# A fitted model's guesses for real and hypothetical materials (not simulated directly)

crystal; space group; functional; remark; result
Fm-3m Rh2P(100) on P63/mmc Na3As(0001); -; ML-r²SCAN+rVV10 with HSE06 band edges; this method failed a lab check; electron injection barrier -0.4 eV
Bi2NiInO6; Pc; ML-r²SCAN+U; -; effective mass (holes) 5 m_0